# Properties predicted by machine learning (not calculations)

[ML-r2SCAN meta-GGA] Na2CrO4 [P-6]: εs = 6.10
[ML-r2SCAN with HSE06 band edges] Cs2NaInBi2 [Ibam], V_Na center, in the growth that favours it most (remark: further charges may be stable): formation energy with the Fermi level at midgap = 0.48 eV
[ML-r2SCAN meta-GGA] Ra2PtTiO6 [Fm-3m] (remark: without LO-TO splitting): highest phonon wavenumber at q = 0 (without LO–TO splitting) = 707 cm⁻¹
[ML-r2SCAN+rVV10] CdAl2Te2Se2 [C2]: effective mass of a hole (m*h) = 0.78 m_0
[ML-r2SCAN meta-GGA] Na7Ca2Pd [Cmcm]: modulus of rigidity (G) = 5.3 GPa
[ML-HSE06 + SOC] In0.625Ga0.375As/In0.25Ga0.75As0.75Sb0.25 on In0.375Al0.625As(001) (remark: this method failed a lab check): Ev(In0.625Ga0.375As) - Ev(In0.25Ga0.75As0.75Sb0.25) = -0.22 eV
[ML-r2SCAN+rVV10] tantalum(110) on top of V-terminated trivanadium silicide (111) (A15 type) (remark: this method failed a lab check): ideal work of separation = 4.57 J/m^2
[ML-r2SCAN meta-GGA] HgBi2TiO6 [R3c] (remark: without LO-TO splitting): highest phonon wavenumber at q = 0 (without LO–TO splitting) = 727 cm⁻¹
[ML-r2SCAN meta-GGA] Al5Zn5Co6 [P31]: predicted Eg = 0.00 eV
[an ML model of a learned potential] amorphous Mg41Y28Si27Ti4 oxynitride with 14% N: density = 3.69 g/cm3
[ML-HSE06 hybrid DFT] Ca2ZrGeSi2O10 [P-1]: clamped-ion dielectric permittivity ε(∞) = 3.17
[ML-r2SCAN meta-GGA] dititanium nitride–Ga2AsSb(110) interface: areal energy density of the interface = 1.02 J/m^2
[ML-r2SCAN+rVV10 with HSE06 band edges] R-3m KBiS2(10-14) on F-43m TaNiSb(110): Ev(KBiS2) - Ev(TaNiSb) = -1.58 eV
[ML-r2SCAN with HSE06 band edges] Sr4Sc2SiO9 [C2/m], Sc_Sr center (remark: further charges may be stable): (0/+) charge transition level above the VBM = 4.61 eV
[ML-HSE06 + SOC] MgSSe (Se fraction 0.875)/SiGe (Ge fraction 0.3125) heterojunction on a (110) Si0.75Ge0.25 substrate (remark: this method failed a lab check): Ec(Si0.6875Ge0.3125) - Ec(MgS0.125Se0.875) = -0.30 eV
[ML-r2SCAN+rVV10] Ba4Sb2Te [I4mm]: isotropic average of the lattice thermal conductivity tensor at 300 K without isotopic disorder (phonon Boltzmann equation, r2SCAN meta-GGA) = 0.99 W m⁻¹ K⁻¹
[ML-r2SCAN+rVV10] lanthanum(111) on top of hafnium carbide (001) (rock salt type) (remark: this method failed a lab check): ideal work of separation = 2.22 J/m^2
[ML-r2SCAN+rVV10] GaGeSiP [R3m]: enthalpy of formation = -0.21 eV atom⁻¹
[ML-r2SCAN meta-GGA] InRe6Sb2Ir9Au3 [Cmc2_1]: enthalpy of formation = -0.09 eV atom⁻¹
[ML-HSE06 hybrid DFT] Mg4Sc3Co9P12O52 [P-1]: clamped-ion dielectric permittivity ε(∞) = 3.51
[ML-r2SCAN+rVV10 with HSE06 band edges] film of gallium(II) sulfide (0001) on cubic lanthanum aluminate (100): Ev(GaS) - Ev(LaAlO3) = 0.34 eV
[ML-HSE06 hybrid DFT] CaRhAsF [P4/nmm]: predicted Eg = 0.00 eV
[ML-r2SCAN meta-GGA] ScCu on AlP(001): areal energy density of the interface = -0.53 J/m^2
[ML-r2SCAN meta-GGA] ScTcGe [P-62m]: enthalpy of formation = -0.67 eV atom⁻¹
[ML-r2SCAN meta-GGA] NbIr3 on InP(001): areal energy density of the interface = 0.87 J/m^2
[ML-r2SCAN+rVV10] Y3CuTe2(001) surface [C2/m]: workfunction = 4.04 eV
[ML-r2SCAN with HSE06 band edges] scandium antimonide–germanium(111) interface (remark: this method failed a lab check): n-type barrier height = 0.35 eV
[ML-r2SCAN meta-GGA] Ba5Sr5Zn6N3 [Ima2]: predicted Eg = 0.00 eV
[ML-r2SCAN meta-GGA] Fe4Ir3Al [Pmmm]: predicted Eg = 0.00 eV
[ML-r2SCAN meta-GGA] ErTiO3F [P21/c], (100) surface (remark: 4f levels left out): ionization energy = 7.54 eV
[ML-r2SCAN+rVV10] CaAgO2 [P63/mmc]: enthalpy of formation = -1.67 eV atom⁻¹
[ML-r2SCAN meta-GGA] Be4BPS4 [R3m]: isotropic average of the lattice thermal conductivity tensor at 300 K without isotopic disorder (phonon Boltzmann equation, r2SCAN meta-GGA) = 126 W m⁻¹ K⁻¹